# Machine-learning estimates (not first-principles results)

Task: estimate the ML-r2SCAN result for the (100) surface of Ho3CrSe7 (Cmcm).
Answer: surface energy 0.5 J/m2

Q: What does ML-r2SCAN give for a (201)-oriented surface of CuGe<sub>2</sub>Rh<sub>3</sub> (Imm2)?
A: The surface energy is 1.6 J/m2.

Task: estimate the ML-r2SCAN result for a (021)-oriented surface of intermetallic Zr<sub>3</sub>GaRe<sub>5</sub> (Cmcm).
Answer: surface energy 2.7 J/m2

Task: estimate the ML-r2SCAN+rVV10 result for a (10-2)-oriented surface of Ta<sub>3</sub>Nb<sub>4</sub>Sn<sub>8</sub>S<sub>12</sub> (tantalum niobium tin sulfide) (Pm).
Answer: surface energy 0.7 J/m2